All values below are estimates from a machine-learned model of what the named method would give, not calculations or measurements. Some random noise has been added.

Q: What is the surrogate HSE06 neutral-pair binding energy for Al2O3 (R-3c) containing interstitial Pd and an extra N atom between lattice sites as nearest neighbours? A: 5.08 eV.
Surrogate r2SCAN predicts the energy of segregation (dopant at the optimal interface site minus dopant in the semiconductor) for a single C atom replacing Si at the Si(001) face beneath a layer of Zr6FeAl2 (remark: an idealized interface) to be -0.83 eV.
The surrogate HSE06 functional places the pair dissociation energy (energy needed to split the neutral pair into isolated neutral defects) for wurtzite GaN containing a single Li atom replacing Ga and the Pd_i defect as nearest neighbours at about 4.9 eV.
Density functional theory with surrogate HSE06 puts the binding energy (energy released when two neutral defects form a neutral pair) for an extra Ru atom between lattice sites with an interstitial Zn atom as its nearest neighbour in InP at about 0.81 eV.
The surrogate r2SCAN prediction for the solute segregation energy (energy with the dopant at its preferred interface site less that with it in the semiconductor) of the Te_Si substitutional defect at the Si(001) face beneath a layer of TaB2 (AlB2 type) (remark: an idealized interface) is -1.61 eV.
As for a single Zr interstitial sitting between the Fe film and the Ge(110) surface (remark: an idealized interface), the best-site segregation energy with surrogate r2SCAN comes out at -3.0 eV.
According to surrogate HSE06, the interstitial trapping energy for an interstitial N atom bound to a dopant-vacancy complex of composition Se4V in Si (remark: all defects neutral) equals 0.0 eV.
With surrogate HSE06, the pair binding energy (energy of the isolated neutral defects minus that of the neutral pair) for As occupying one Ge site paired with a substitutional Au atom at nearest-neighbour distance in Ge (Fd-3m) is about 1.0 eV.
Result for substitutional Bi on the Si site as a nearest neighbour of the Sc interstitial in SiGe, ordered as zinc blende (the real alloy is random), surrogate HSE06 level, pair binding energy (energy of the isolated neutral defects minus that of the neutral pair): 0.4 eV.
Question: For Pd at an interstitial site immediately neighbouring an interstitial S atom in Ge, what is the neutral-pair binding energy in surrogate HSE06? Answer: about 1.1 eV.
For reference, the surrogate r2SCAN relaxed work of separation for an overlayer of Ni(111) on AlF3(11-20) (rhombohedral trifluoride structure) with S at a coverage of 1/2 ML at the buried interface (remark: not checked against measurements) is about 0.05 J/m².
What does surrogate HSE06 give for the neutral-state binding energy of Ga on the Si sublattice with an interstitial F atom as its nearest neighbour in ZrSiO4? 1.1 eV.
This section concerns a substitutional As atom at the interface that Si(001) forms with amorphous Al0.6Si0.4O1.7 (remark: an idealized interface; a learned potential made the glass), whose interfacial segregation energy in surrogate r2SCAN is -0.8 eV.
If surrogate HSE06 is used for substitutional Te on the O site and Na at an interstitial site on neighbouring sites in Cu2O, the resulting neutral binding energy (referenced to the two isolated neutral defects, positive if pairing is favoured) is about 0.3 eV.
What does surrogate r2SCAN give for the relaxed work of adhesion of the W(110)/SrMoO3(110) (cubic perovskite structure) junction incorporating 9.0 atoms of S per square nanometre (remark: not checked against measurements)? about 0.32 J/m2.
In this work, the neutral binding energy (referenced to the two isolated neutral defects, positive if pairing is favoured) for a defect pair in wurtzite AlN with one Y atom in place of a host Al atom next to substitutional vanadium on the Al site at the surrogate HSE06 level is about 0.8 eV.
Within the surrogate r2SCAN approximation, the interface segregation energy (referenced to the dopant inside the semiconductor, negative if the best interface site attracts it) for an interface between amorphous Al2Hf2O7 and Si(001) containing interstitial Mo (remark: an idealized interface; a learned potential made the glass) takes the value 0.1 eV.
Surrogate HSE06 puts the neutral-pair binding energy for monoclinic HfO2 with interstitial Fe sitting right next to C at a site normally held by O at 5.0 eV.
